Output of a DFT surrogate for real and hypothetical materials (not simulated directly)

ML-r2SCAN meta-GGA run on ZnSc6Te5 [C2/m] finished: colour parameter L* = 62.0
ML-r2SCAN meta-GGA run on La2Rh2Ga3 [C2/m] finished: colour parameter L* = 76.8
ML-r2SCAN meta-GGA run on Pd12Ge3Sb [P4/mmm] finished: colour parameter L* = 85.5
ML-r2SCAN meta-GGA run on BaSrLa2Ni [P4/mmm] finished: colour parameter L* = 79.6
ML-r2SCAN meta-GGA run on CaNi2Ir3 [P6/mmm] finished: colour parameter L* = 86.1
ML-r2SCAN meta-GGA run on AlRhAu2 [Pmmn] finished: colour parameter L* = 78.7
ML-r2SCAN meta-GGA run on LaNi2Cd2 [I4/mmm] finished: colour parameter L* = 80.8
ML-r²SCAN+rVV10 run on CaLa4Bi5 [Immm] finished: colour parameter L* = 63.6
ML-r²SCAN+rVV10 run on Y6Bi3As2S [Cccm] finished: colour parameter L* = 66.9
ML-r2SCAN meta-GGA run on MnZn15 [P-6m2] finished: colour parameter L* = 88.7
ML-r2SCAN meta-GGA run on BaCu2Ga [Pmmn] finished: colour parameter L* = 82.2
ML-r2SCAN meta-GGA run on La4RhCuPd2 [R-3m] finished: colour parameter L* = 77.7
ML-r2SCAN meta-GGA run on PtAg4Pd3 [I4/mmm] finished: colour parameter L* = 80.7
ML-r2SCAN meta-GGA run on Ba2Pd4Ga3Si [P-4m2] finished: colour parameter L* = 84.9
ML-r2SCAN meta-GGA run on PtCu2Zn6 [C2/m] finished: colour parameter L* = 84.6
ML-r2SCAN meta-GGA run on Zr6Mn18GaCu3Mo2 [P4/mmm] finished: colour parameter L* = 79.2
ML-r2SCAN meta-GGA run on Sr2Ag2In [Immm] finished: colour parameter L* = 85.9
ML-r2SCAN meta-GGA run on Y2NiRh3Ge4 [P-4m2] finished: colour parameter L* = 75.0
ML-r2SCAN meta-GGA run on La3Ni4Si2 [C2/m] finished: colour parameter L* = 78.2
ML-r2SCAN meta-GGA run on Ca3Ni4As4 [Immm] finished: colour parameter L* = 71.6
ML-r2SCAN meta-GGA run on Sr8Ga2Co3Ge12Mo5 [Cmm2] finished: colour parameter L* = 74.1
ML-r2SCAN meta-GGA run on Ba2SnPd4 [I4/mcm] finished: colour parameter L* = 73.7
ML-r2SCAN meta-GGA run on Ta3PtO [Cmcm] finished: colour parameter L* = 79.1
ML-r²SCAN+rVV10 run on tantalum nickel sulfide (Ta2NiS5) [Cmcm] finished: colour parameter L* = 67.7
ML-r2SCAN meta-GGA run on La3SnGe3B2Pd9Pt2 [P4/nmm] finished: colour parameter L* = 74.8
ML-r2SCAN meta-GGA run on Ca2SnGa7 [P-4m2] finished: colour parameter L* = 82.2
ML-r2SCAN meta-GGA run on SrY2Cr3Ni3Pd7 [I-4] finished: colour parameter L* = 78.7
ML-r2SCAN meta-GGA run on MoRuMnSi [F-43m] finished: colour parameter L* = 78.8
ML-r2SCAN meta-GGA run on Mg2NiGe [P6_3/mmc] finished: colour parameter L* = 77.7
ML-r2SCAN meta-GGA run on Pd3In2Bi2 [R-3m] finished: colour parameter L* = 81.2
ML-r2SCAN meta-GGA run on Ca2YLi3 [P4/mmm] finished: colour parameter L* = 87.0
ML-r2SCAN meta-GGA run on Zr2NbC3 [Immm] finished: colour parameter L* = 67.6